Formula	Space group	System	Method	Remark	Result
single-layer SnO/RuO₂(110) interface	-	-	ML-r2SCAN+rVV10	-	unrelaxed interfacial cleavage energy 1.58 J/m^2
La₂CuGa₆ (100) surface	Fm3̄m, #225	-	ML-RPBE	-	adsorption energy of atomic oxygen at the GGA-RPBE level -1.36 eV
amorphous tungsten-boron-nitrogen (57 at.% W, 39 at.% B and 4 at.% N)	-	-	ML-r²SCAN	a learned potential made the glass; the modulus is about 15% above a fully relaxed glass's	Young's modulus 302 GPa
Zr₅Sn₃O	P6₃/mcm, #193	-	ML-PBEsol+SOC	-	electrical resistivity at 300 K 67 micro-ohm cm
Li₆PS₅At	R3̄, #148	-	ML-r2SCAN+rVV10	-	bulk modulus B0 29.1 GPa
Dy(IO3)3	P21/c	N on O's site	ML-HSE06	further charges may be stable; 4f levels left out	(+/0) CTL above the VBM 1.86 eV
ordered In₀.₇₅Al₀.₂₅P	P4̄3m, #215	-	ML-r²SCAN	-	high-frequency dielectric constant ε∞ 8.9
TiN(001) on a Si₃N₄(0001) (β-silicon nitride structure) substrate	-	-	ML-r2SCAN+rVV10 with HSE06 band edges	-	n-type Schottky barrier 3.44 eV
amorphous germanium-tellurium (94 at.% Ge and 6 at.% Te)	-	-	ML-r2SCAN+rVV10	a learned potential made the glass	mass density 5.36 g/cc
NiAl(110) on a B₂O₃(011̄1) (trigonal boria type) substrate	-	-	ML-r2SCAN+rVV10	this method failed a lab check	W_sep 0.27 J/m^2
P63/mmc WSe2(0001) on Pm-3m KHgF3(100)	-	-	ML-r2SCAN+rVV10	this method failed a lab check	W_sep 0.50 J/m^2
ordered Hf₀.₉₃₇₅Zr₀.₀₆₂₅O₂	Im3̄m, #229	-	ML-G0W0 with spin-orbit coupling	-	estimated electronic band gap 5.18 eV
ZrO₂ covered by SbZr	-	-	ML-r²SCAN	a learned potential made the glass	work of separation with slabs frozen at the interface geometry 1.77 J/m^2
ZnThO3	R-3c	(10-17) surface, from the bulk band edges	ML-r²SCAN	-	IP 5.79 eV
H2UO4	P21/c	-	ML-HSE06	-	estimated electronic band gap 4.09 eV
amorphous Y₃₁Al₁₃.₃O₃₄.₆N₂₁.₂	-	-	ML-r2SCAN+rVV10	a learned potential made the glass	mass density 4.62 g/cc
amorphous SiO₂/HfO₂ with a mixed-oxide dipole layer (75% Dy, 25% Sr)	-	-	ML-r²SCAN	a learned potential made the glass; this method failed a lab check; the HfO2 is largely crystalline	threshold voltage shift -0.622 V
Ti₄P₃/ZnO(0001̄) stack	-	-	ML-r²SCAN	-	interface energy per unit area -2.10 J/m^2
KCaLaCl6	P-31c	-	ML-r2SCAN+rVV10	-	static relative permittivity 6.09
Sr₆GeO₈	Fm3̄m, #225	V_O⁰ center, O-rich	ML-r²SCAN	-	energy of formation 5.17 eV
ZrMnB₄	Pbam, #55	-	ML-r²SCAN	-	bulk modulus B0 231 GPa
LaSbO4	P21/c	B on Sb's site	ML-HSE06	further charges may be stable	(0/-) CTL above the VBM 1.81 eV
Sr₄Mn₃O₉	P321, #150	-	ML-r²SCAN	-	shear modulus of elasticity 58 GPa
Pr₂(HSO₃)₃·H₂O	P2₁/c, #14	V_H center	ML-r2SCAN with HSE06 band edges	further charges may be stable; 4f levels left out	(0/-) CTL above the VBM 2.63 eV